Surrogate-model predictions

Calculations on tetragonal CuAu (110) grown on rhombohedral CaCN2 (01-12) with ML-predicted r2SCAN+rVV10 (remark: this method failed a lab check: work of separation) yield a work of separation of 0.8 J/m2. Calculations on YSi (010) (CrB type) with a Ni (111) overlayer with ML-predicted r2SCAN+rVV10 (remark: this method has passed no lab check, and failed one on pairs that react) yield a work of separation of 3.1 J/m2. With ML-predicted r2SCAN+rVV10, we obtain for P-4m2 AlGaAs2(001) [zincblende (100)] on F-43m AlAs(100) a work of separation of 1.9 J/m2. With ML-predicted r2SCAN+rVV10, we obtain for cubic LaMg (100) grown on hexagonal NbSi2 (10-10) a work of separation of 2.9 J/m2. Calculations on orthorhombic Ni2Ge (001) grown on cubic InAs (110) with ML-predicted r2SCAN+rVV10 (remark: this method failed a lab check: work of separation) yield a work of separation of 2.1 J/m2. With ML-predicted r2SCAN+rVV10, we obtain for bcc Nb (110) grown on tetragonal Zr3Te (110) a work of separation of 3.8 J/m2. Calculations on P213 CoSi(100) on Cmcm NbB(010) with ML-predicted r2SCAN+rVV10 yield a work of separation of 4.2 J/m2. Calculations on hexagonal TiB2 (0001) grown on cubic Nb3Pt (100) with ML-predicted r2SCAN+rVV10 yield a work of separation of 5.4 J/m2.